Estimates, from a fitted model

For each compound: ML-estimated energy gap [eV]; ML-estimated linear thermal expansion coefficient [10⁻⁶/K]; ML-estimated Debye temperature [kelvin]; ML-estimated ion-clamped dielectric constant
Ge$_{3.6}$Sn$_{0.4}$PbO$_{9}$ | 3.86 5.9 361 3.7
Cs0.92Li0.08IO2F2 (space group Pca21) | 4.45 35.3 165 2.7
CoCl$_{2}$O$_{6}$ | 4.61 29.1 274 2.8
YNaK$_{2}$I$_{6}$ | 3.69 35.3 124 3.4
AgSc0.3Y0.7O2 | 3.69 5.2 320 4.7
Ag$_{2}$BS$_{3}$ | 2.47 13.7 201 5.9
AuNaBr$_{4}$ | 1.97 34.7 112 4.3
YBS$_{3}$ | 2.90 10.8 352 5.8